# Output of a DFT surrogate (not calculations)

crystal; functional; remark; Schottky barrier height for electrons [eV]
monolayer SnSe2 on Al(100); ML-r2SCAN+rVV10 with HSE06 band edges; this method failed a lab check; 0.29
monolayer GaSe on Mo(111); ML-r2SCAN+rVV10 with HSE06 band edges; this method failed a lab check; 1.16
ML h-BN supported on Ag(110); ML-r2SCAN+rVV10 with HSE06 band edges; this method failed a lab check; 2.31
ML BiOI supported on Os(10-10); ML-r2SCAN+rVV10 with HSE06 band edges; this method failed a lab check; -0.44
ML BiOBr supported on Sn(101); ML-r2SCAN+rVV10 with HSE06 band edges; this method failed a lab check; -0.35
monolayer SnSe2 on Sn(100); ML-r2SCAN+rVV10 with HSE06 band edges; this method failed a lab check; 0.06
ML PdSe2 supported on Rh(100); ML-r2SCAN+rVV10 with HSE06 band edges; this method failed a lab check; 0.97
monolayer GaS on NiTe2; ML-r2SCAN+rVV10 with HSE06 band edges; this method failed a lab check; 0.98
ML arsenene supported on NiSi2(111); ML-r2SCAN+rVV10 with HSE06 band edges; this method failed a lab check; 0.75
monolayer SnSe on CoSi2(111); ML-r2SCAN+rVV10 with HSE06 band edges; this method failed a lab check; 1.02
ML antimonene supported on Sn(100); ML-r2SCAN+rVV10 with HSE06 band edges; this method failed a lab check; 0.74